Approximate values from a learned model for real and hypothetical materials (not first-principles results)

| Crystal | Functional | Remark | W_sep [J/m²] |
|---|---|---|---|
| Cmcm NaAlF4(010) on P42/mnm MgF2(101), fit 2 | ML-r2SCAN+rVV10 | this method failed a lab check | 0.37 |
| orthorhombic IrGe (001)/tetragonal CuGaSe2 (110) interface | ML-r2SCAN+rVV10 | this method failed a lab check | 1.20 |
| hexagonal AuSn (0001)/rhombohedral Sr3P2O8 (01-12) interface | ML-r2SCAN+rVV10 | this method failed a lab check | 0.60 |
| α-CdP2 (100)/hexagonal MoTe2 (0001) interface | ML-r2SCAN+rVV10 | this method failed a lab check | 0.37 |
| F-43m YNiSb(100) on Cmc21 Si2N2O(110) | ML-r2SCAN+rVV10 | this method failed a lab check | 1.96 |
| hexagonal Ti2AlC (0001)/hexagonal Tb (0001) interface | ML-r2SCAN+rVV10 | this method failed a lab check | 3.09 |
| hexagonal NbN (10-11)/orthorhombic FeSe2 (010) interface, coincidence cell 2 | ML-r2SCAN+rVV10 | this method failed a lab check | 2.77 |
| orthorhombic YF3 (010)/half-Heusler TaRuSb (110) interface | ML-r2SCAN+rVV10 | this method failed a lab check | 0.81 |
| orthorhombic BaGeO3 (001)/hexagonal NbB2 (11-20) interface | ML-r2SCAN+rVV10 | this method failed a lab check | 1.44 |
| trigonal CaMg2N2 (0001)/orthorhombic MgTe2O5 (010) interface | ML-r2SCAN+rVV10 | this method failed a lab check | 1.30 |
| monoclinic Sc2Si2O7 (010)/fluorite ThO2 (111) interface, coincidence cell 3 | ML-r2SCAN+rVV10 | this method failed a lab check | 1.30 |
| rhombohedral Ga2O3 (01-12)/tetragonal Ga2AsP (100) [zincblende (110)] interface | ML-r2SCAN+rVV10 | this method failed a lab check | 1.01 |
| η′-Cu6Sn5 (001)/hexagonal Nb3S4 (10-10) interface | ML-r2SCAN+rVV10 | this method failed a lab check | 1.46 |
| Cmcm KCuO2(110) on Fd-3m C(110) | ML-r2SCAN+rVV10 | this method failed a lab check | 0.80 |
| F-43m ZnSe(100) on Cc Ga2Se3(010) | ML-r2SCAN+rVV10 | this method failed a lab check | 0.98 |
| orthorhombic Ca2SnO4 (111)/rock-salt KI (100) interface | ML-r2SCAN+rVV10 | this method failed a lab check | 0.50 |